These calculated values have been blurred a little, so none is exact

formula & space group & system & functional & remark & result \\
\hline
quartz (silicon(IV) oxide) & P3₂21 & sulfur substituting for oxygen neighboring carbon substituting for silicon & approximate HSE & C_Si–S_O can rearrange into a lower defect & E_b (C_Si× + S_O• -> (C_Si–S_O)•, > 0 is attractive) 1.42 eV \\
hafnium zirconate & Pc & scandium substituting for hafnium neighboring gallium substituting for hafnium, ordered mixed crystal & approximate HSE & the host may rearrange around Ga_Hf–Sc_Hf(0) & E_b (neutral pair from neutral constituents, > 0 is attractive) 0.91 eV \\
m-hafnium(IV) oxide & - & copper interstitial neighboring carbon substituting for oxygen & approximate HSE & a level of C_O–Cu_i may be missing & E_b (C_O′ + Cuᵢ• -> (C_O–Cuᵢ)×, > 0 is attractive) 1.85 eV \\
bixbyite yttrium sesquioxide & Ia-3 & zirconium diffusing interstitially, +2 charge state & approximate r²SCAN & If the spin changes on the way, to 2 unpaired electrons, the barrier in r2SCAN could be as low as 2.01 eV; If the spin changes on the way, to 2 unpaired electrons, the barrier in HSE06 could be as low as 1.94 eV & migration barrier in all three dimensions 1.94 eV \\